Surrogate-model predictions

Q: What does ML-r2SCAN+rVV10 give for Na(100) [Im-3m]/W2B(211) [I4/mcm]?
A: The ideal work of separation is 1.44 J/m².

Q: What does ML-r2SCAN+rVV10 give for P6/mmm LaGa2(0001) on Pmmn Cu3Al(001)?
A: The ideal work of separation is 2.65 J/m².

Q: What does ML-r2SCAN+rVV10 give for TiIr3(100) [Pm-3m]/NiSb(10-11) [P63/mmc]?
A: The ideal work of separation is 3.78 J/m².

Q: What does ML-r2SCAN+rVV10 give for ErMg(111) [Pm-3m]/Hf(0001) [P63/mmc]?
A: The ideal work of separation is 2.79 J/m².

Q: What does ML-r2SCAN+rVV10 give for KHoS2(0001) [R-3m]/Si3N4(10-10) [P63/m]?
A: The ideal work of separation is 0.66 J/m².

Task: estimate the ML-r2SCAN+rVV10 result for the CuAl2-structured Ni2B(101)/Ce(111) interface (remark: this method has passed no lab check, and failed one on pairs that react).
Answer: ideal work of separation 3.83 J/m²

Task: estimate the ML-r2SCAN+rVV10 result for P63/mmc Mg(0001) on Pnma LaInO3(100) (remark: this method failed a lab check: work of separation).
Answer: ideal work of separation 1.67 J/m²

Q: What does ML-r2SCAN+rVV10 give for Ti6O(0001) [P-31c]/YCu5(0001) [P6/mmm]?
A: The ideal work of separation is 4.34 J/m².

Q: What does ML-r2SCAN+rVV10 give for In2O3(110) [Ia-3]/ScNbO4(110) [P2/c]?
A: The ideal work of separation is 2.4 J/m².

Q: What does ML-r2SCAN+rVV10 give for Pm-3m TmAu(100) on P63/mmc Cd(10-11)?
A: The ideal work of separation is 2.21 J/m².

Q: What does ML-r2SCAN+rVV10 give for MgAg(100) [Pm-3m]/Sr3SiO(010) [Pnma] (remark: this method failed a lab check: work of separation)?
A: The ideal work of separation is 0.96 J/m².

Q: What does ML-r2SCAN+rVV10 give for Al(111) [Fm-3m]/HfO2(010) [Pbca] (remark: this method failed a lab check: work of separation)?
A: The ideal work of separation is 1.44 J/m².

Q: What does ML-r2SCAN+rVV10 give for BaHI(001) [P4/nmm]/Rb2PtS2(011) [Immm]?
A: The ideal work of separation is 0.19 J/m².

Q: What does ML-r2SCAN+rVV10 give for Fd-3m Ge(100) on I4/mmm Ba3In2O6(001)?
A: The ideal work of separation is 1.63 J/m².

Task: estimate the ML-r2SCAN+rVV10 result for V3Ge(100) [Pm-3n]/NbO(100) [Pm-3m].
Answer: ideal work of separation 3.79 J/m²

Task: estimate the ML-r2SCAN+rVV10 result for Bi2TeO6(010) [Cmce]/ZnS(0001)B [P63mc].
Answer: ideal work of separation 0.73 J/m²

Q: What does ML-r2SCAN+rVV10 give for La2O2Te(103) [I4/mmm]/Mg2Si(110) [Fm-3m]?
A: The ideal work of separation is 1.12 J/m².

Q: What does ML-r2SCAN+rVV10 give for P-6m2 NbN(10-10) on P6/mmm YbSi2(11-21)?
A: The ideal work of separation is 1.65 J/m².

Task: estimate the ML-r2SCAN+rVV10 result for TiH2(112) [I4/mmm]/CoSb3(110) [Im-3] (remark: this method failed a lab check: work of separation).
Answer: ideal work of separation 1.98 J/m²

Q: What does ML-r2SCAN+rVV10 give for Ir3Ge7(100) [Im-3m]/NbN(10-10) [P-6m2]?
A: The ideal work of separation is 2.07 J/m².

Task: estimate the ML-r2SCAN+rVV10 result for TaB(001) [Cmcm]/NbN(10-12) [P-6m2].
Answer: ideal work of separation 4.6 J/m²

Task: estimate the ML-r2SCAN+rVV10 result for TaAs(101) [I41md]/TiN(100) [Fm-3m].
Answer: ideal work of separation 1.32 J/m²

Q: What does ML-r2SCAN+rVV10 give for Pnma IrGe(011) on P42/mnm TaO2(110)?
A: The ideal work of separation is 1.29 J/m².

Q: What does ML-r2SCAN+rVV10 give for Ti5Al2C3(0001) [R-3m]/SiC(111)B [F-43m] (remark: this method failed a lab check: work of separation)?
A: The ideal work of separation is 6.2 J/m².